Estimates from a network trained on simulations for known or invented materials:

Within ML-DFT (r2SCAN), the (11$\bar{2}$0) facet of Pd$_3$SnSb (P$\bar{6}$m2) is found to have a r²SCAN adsorption energy of C of 3.9 eV.